Estimates, from a fitted model

For each compound: ML-estimated polycrystalline bulk modulus [GPa]; ML-estimated atomic volume [Å³]; ML-estimated energy of formation [eV/atom]; ML-estimated highest Raman-active frequency [cm^-1]
ORhV 210 11.40 -1.38 477
O₃PrSm 140 15.35 -3.76 562
Ca₂.₈Dy₁.₂Bi₃ 43 31.3 -1.01 191
SnSb1.8Ge0.2Te4 (space group R-3m) 32 31.6 -0.22 166
Y5.8Ho0.2FeSb2 61 27.0 -0.69 188
Ru₄Yb₃ 130 18.48 -0.28 253
CeO₈P₂Rb₂ 47 16.53 -2.91 1103
Lu₇Ni₃ 62 23.0 -0.35 189